Estimated by a model fitted to DFT

| formula | functional | remark | work of separation [J/m2] |
|---|---|---|---|
| Cu3TaS4(100) (P-43m) covered by NdCd(110) (Pm-3m) | ML-estimated r²SCAN+rVV10 | this method failed a lab check: work of separation | 1.59 |
| Rh(111) bonded to CaMoO4(112) | ML-estimated r²SCAN+rVV10 | this method failed a lab check: a work of adhesion's change between two substrates | 0.81 |
| Ba3V2O8(0001) (R-3m) covered by Ca2SnO4(010) (Pbam) | ML-estimated r²SCAN+rVV10 | - | 0.9 |
| Cu2CdGeSe4(001) (I-42m) covered by KMgF3(100) (Pm-3m) | ML-estimated r²SCAN+rVV10 | - | 0.41 |
| Cmcm HfSi2(001) on R-3m Sb(0001) | ML-estimated r²SCAN+rVV10 | - | 0.77 |
| HgF2(111) (Fm-3m) covered by LaOF(101) (P4/nmm) | ML-estimated r²SCAN+rVV10 | - | 1.76 |
| Ba2NF(01-12) (R-3m) covered by TlErS2(0001) (R-3m) | ML-estimated r²SCAN+rVV10 | - | 1.08 |
| Y(0001) bonded to W2C(101) | ML-estimated r²SCAN+rVV10 | this method has passed no lab check, and failed one on pairs that react | 3.81 |
| SnF4(001) (I4/mmm) covered by TaNi2(112) (I4/mmm) | ML-estimated r²SCAN+rVV10 | this method failed a lab check: work of separation | 1.89 |
| SrRuO3(010) (Pnma) covered by HfSiS(001) (P4/nmm) | ML-estimated r²SCAN+rVV10 | - | 0.75 |
| Pm-3m SrHg(110) on Cmcm Sr3Sn2O7(100) | ML-estimated r²SCAN+rVV10 | this method failed a lab check: work of separation | 0.7 |
| Pm-3m BaNbO3(110) on P-6m2 NbN(10-10) | ML-estimated r²SCAN+rVV10 | - | 1.17 |